Values estimated by a neural network.

With ML-r2SCAN, we obtain for LaNiIn2 (space group Cmcm) a shear modulus μ of 32.1 GPa.